Compound & Space group & Case & Theory & Remark & Result \\
\hline
anti-PbCl2-type Cs$_{2}$Se & - & - & ML-r²SCAN and r²SCAN+rVV10 & - & static dielectric constant 9 \\
Li$_{4}$Ga$_{8}$SnSe$_{9}$S$_{6}$ & Imma & missing S atom, in the growth limit that most favours this defect & ML-r²SCAN with HSE06 band edges & further charges may be stable & ΔH$_{f}$ (E$_{F}$ = E$_{VBM}$ + E$_{g}$/2) 1.4 eV \\
Ag(Bi) alloy at 750 K & - & - & ML-DFT-r2SCAN & - & grain boundary segregation free energy -0.3 eV \\
MgZn$_{2}$O$_{3}$ & Imm2 & Ho on the Zn site, in the growth limit that most favours this defect & ML-r²SCAN with HSE06 band edges & further charges may be stable & ΔH$_{f}$ (E$_{F}$ = E$_{VBM}$ + E$_{g}$/2) 0.2 eV \\